Surrogate-model predictions for possibly hypothetical materials (not first-principles results)

| crystal | space group | system | method | remark | result |
|---|---|---|---|---|---|
| BeSc2Te4 | Pnma, no. 62 | - | ML-r2SCAN+rVV10 | - | G 27.2 GPa |
| NiIr2Ge6 | P4/mbm, no. 127 | - | ML-r2SCAN meta-GGA | - | formation enthalpy -0.16 eV/atom |
| amorphous Ta30La27Au26Co17 oxide | - | - | ML-r2SCAN+rVV10 | a learned potential made the glass | elastic modulus 77 GPa |
| Sb8Se9S3 | P-1, no. 2 | substitutional Mo impurity at the Sb site | an ML model of the study of a defect (r2SCAN+rVV10, against HSE06's band edges) | further charges may be stable | defect formation enthalpy at mid-gap EF under the growth conditions most favourable to the defect 1.85 eV |
| IrBiP | P21/c, no. 14 | temperature: 300 | ML-r2SCAN meta-GGA | - | average lattice thermal conductivity κL at 300 K without isotope scattering (Boltzmann transport equation, r2SCAN) 22.3 W/(m K) |
| Lu3MgPd4 | P4/mmm, no. 123 | - | ML-r2SCAN meta-GGA | - | ħω_p 5.83 eV |
| amorphous Ga0.23Ge0.14Sb0.14Se0.49 | - | - | ML-r2SCAN+D3 | a learned potential made the glass | formation energy -0.33 eV/atom |
| Co2MnSi(111)/GaF3(10-14) interface, fit 2 | - | - | ML-r2SCAN+rVV10 with HSE06 band edges | this method failed a lab check | electron Schottky barrier 1.80 eV |
| amorphous zirconium yttrium hafnium oxynitride (Y/(Zr+Y+Hf) = 0.2, Hf/(Zr+Y+Hf) = 0.16, N/(N+O) = 0.73) | - | - | ML-r2SCAN+rVV10 | a learned potential made the glass | formation energy -2.24 eV/atom |
| ReN | Pm-3m | - | ML-HSE06 hybrid DFT | - | estimated Eg 0.00 eV |
| amorphous Y0.49Ni0.46Si0.05 | - | - | ML-r2SCAN meta-GGA | a learned potential made the glass; the modulus is about 15% above a fully relaxed glass's | elastic modulus 55 GPa |
| β-AlIn0.25Ga0.75O3/β-Ga2O3 on β-Al0.5Ga1.5O3(−201) | - | - | an ML model of a dielectric-dependent hybrid+SOC | this method failed a lab check | band offset CBM(β-Ga2O3) − CBM(β-AlIn0.25Ga0.75O3) -0.62 eV |
| Ca7Ce8Tc8AuH48 | R3m, no. 160 | - | ML-HSE06 hybrid DFT | - | estimated Eg 0.25 eV |
| Ta7NbCd4F48 | Pna21, no. 33 | - | ML-r2SCAN+rVV10 | - | effective mass of electrons 31 m_0 |
| CsAs2Cl7 | P-1, no. 2 | - | ML-r2SCAN+rVV10 | - | estimated Eg 3.69 eV |
| Sc3Al4Zn44Ge(112) surface | P-4m2, no. 115 | - | ML-r2SCAN meta-GGA | - | WF 4.26 eV |
| HfWO4 | Cmmm, no. 65 | - | ML-HSE06 hybrid DFT | - | high-frequency dielectric constant ε∞ 5.28 |
| amorphous Ge0.16Sb0.11Se0.45S0.28 | - | - | ML-r2SCAN+D3 | a learned potential made the glass | estimated band gap Eg excluding band-tail states 1.80 eV |
| Ag(100)/B4C(010) interface | - | - | ML-r2SCAN+rVV10 with HSE06 band edges | this method failed a lab check | electron Schottky barrier 2.38 eV |
| CoSi(111)/Ta2O5(110) interface | - | - | ML-r2SCAN+rVV10 with HSE06 band edges | this method failed a lab check | electron Schottky barrier 1.29 eV |
| Zr3Cu4Si2/GaN(0001) Schottky contact | - | - | ML-r2SCAN with HSE06 band edges | this method failed a lab check | electron Schottky barrier 0.52 eV |
| amorphous Si0.49La0.26Ta0.25O2 | - | - | an ML model of a learned potential | - | mass density ρm 4.77 g/cc |
| Sc2Ir2CuPb3 | Amm2, no. 38 | - | ML-r2SCAN meta-GGA | - | formation enthalpy -0.36 eV/atom |
| polar orthorhombic hafnia-type HfO2(210) covered by Ga(010) | - | - | ML-r2SCAN+rVV10 | this method failed a lab check | work of separation 1.00 J/m² |